Properties predicted by machine learning for real and hypothetical materials

ML-HSE06 + spin-orbit coupling gives Si0.5Ge0.5/Si0.84375Ge0.15625 on Si(001) (remark: this method failed a lab check) an electron barrier from Si$_{0.5}$Ge$_{0.5}$ into Si$_{0.84375}$Ge$_{0.15625}$ of -0.13 eV.

ML-HSE06 + spin-orbit coupling predicts that ZnSe/Hg0.375Zn0.625S on AlAs0.625P0.375(001) (remark: this method failed a lab check) has an electron barrier from ZnSe into Hg$_{0.375}$Zn$_{0.625}$S of -0.81 eV.